Machine-learning estimates, not calculations

Si, Ge hopping between interstitial positions, q=-2 by surrogate HSE06 => migration barrier 0.78 eV
diamond-cubic Ge [Fd-3m], P on Ge's site next to interstitial Li by ML-estimated HSE06 => E_bind ((P_{Ge}-Li_{i})^0 from P_{Ge}^+1 + Li_{i}^+1 + 2 e⁻, positive means attraction) 0.02 eV
alpha-quartz SiO2 [P3221], (v_{Si}–Sn_{Si}) defect complex by ML-estimated HSE06 (remark: shallow levels aren't counted) => (-2/-4) CTL above the VBM 5.72 eV
cubic BAs [F-43m], (N_{i}–Ba_{B}) defect complex by estimated HSE06 (remark: shallow levels aren't counted) => (+1/0) CTL above the VBM 0.34 eV
4H-SiC [P63mc], (Cl_{C}–Al_{Si}) defect complex by surrogate HSE06 => E_bind ((Al_{Si}-Cl_{C})^-2 from Al_{Si}^-1 + Cl_{C}^-1, positive means attraction) 0.58 eV
o-HfO2 [Pca21], (K_{i}–Te_{O}) defect complex by ML-predicted HSE06 (remark: shallow levels aren't counted) => (+5/+3) CTL above the VBM 1.04 eV
corundum (Al2O3), (Li_{Al}–Fe_{Al}) defect complex by ML-estimated HSE06 => E_bind ((Fe_{Al}-Li_{Al})^-3 from Fe_{Al}^-1 + Li_{Al}^-2, positive means attraction) -0.83 eV
beta-Si3N4, (Fe_{Si}–Ca_{Si}) defect complex by estimated HSE06 => E_bind ((Ca_{Si}-Fe_{Si})^-3 from Ca_{Si}^-2 + Fe_{Si}^-1, positive means attraction) -0.92 eV
orthorhombic Si2N2O [Cmc21], (K_{i}–v_{N}) defect complex by ML-predicted HSE06 => E_bind ((v_{N}-K_{i})^-2 from v_{N}^-1 + K_{i}^-1, positive means attraction) 1.76 eV
monoclinic ordered Hf0.5Zr0.5O2 [Pc], (Li_{i}–K_{Zr}) defect complex, an ordered alloy by ML-predicted HSE06 (remark: shallow levels aren't counted) => (+1/0) CTL above the VBM 0.91 eV
monoclinic ZrO2, (N_{i}–Y_{Zr}) defect complex by ML-HSE06 => E_bind (neutral defects, positive means attraction) 2.53 eV
AlN, (Be_{i}–Mg_{Al}) defect complex by ML-predicted HSE06 => E_bind ((Mg_{Al}-Be_{i})^+1 from Mg_{Al}^-1 + Be_{i}^+2, positive means attraction) 1.62 eV